Surrogate-model predictions

diamond-cubic silicon, interstitial Mn diffusion, charge state +2 by ML-predicted hybrid DFT (HSE06) => migration barrier 0.73 eV
SiC (P63mc), Au migration by the vacancy mechanism, 4H, on Si's site, paired with a vacancy of Si, charge +1 by ML-predicted DFT (r2SCAN) => migration barrier 4.12 eV
GeO2 (P3121), Mo migration by the interstitial mechanism, α-quartz, charge 0 by ML-DFT (r2SCAN) => migration barrier 1.61 eV
polar orthorhombic hafnia, vacancy-assisted diffusion of substitutional C on O sites, charge state +2 by ML-predicted DFT (r2SCAN) => migration barrier 1.35 eV